Calculated results with some random noise added

crystal  symmetry  system  functional  remark  thermodynamic +2/+1 level above the valence band [eV]
HfO2  Pca21  complex of substitutional lanthanum on the hafnium sublattice and tantalum at a hafnium site  approximate HSE06  the host may rearrange around La_Hf–Ta_Hf(+2)  0.63